FrInAu4S2 (I-4m2) by ML-r2SCAN+rVV10 -> predicted band gap 1.33 eV